Estimates, from a fitted model

# ML-estimated band gap [eV]; ML-estimated Debye temperature [kelvins]; ML-estimated thermal conductivity [W/(m K)]; ML-estimated static dielectric constant ε(0)
Ga0.78Al0.22As0.173Sb0.827 0.94 284 6.8 15
tetragonal La2O4Zn (I4/mmm, tetragonal) 3.83 395 2.7 31
Ge2P6Sr5 1.25 308 1.8 15
EuCo2Si0.5La0.5S4 0.93 307 1.4 18
AuMg5Te8 0.76 193 0.77 17
Cu2NiO4Pd 1.32 370 5.5 10
Bi2Cu2Ge4O13 2.83 336 2.9 11
cubic Sr0.92Ca0.08O (Fm-3m, cubic) 5.65 431 4.8 15
Ag0.05In0.95VO3F 2.22 406 2.4 16
Br3CuRb 1.73 136 0.66 7.8
tetragonal H8I4N2Pd (P4/mmm, tetragonal) 1.36 155 1.7 6.1
tetragonal Br4PdRb2 (P4/mmm, tetragonal) 1.78 131 0.9 5.0
Cu2Zn0.9Cd0.1SnS4 1.50 303 3.7 11
RbHg4Ga5S12 2.56 205 0.8 13
Mn0.1Re0.9BiO4 0.73 293 2.1 33
Cs4B8.4In0.6Se9 (P-1) 2.40 160 1.4 7.6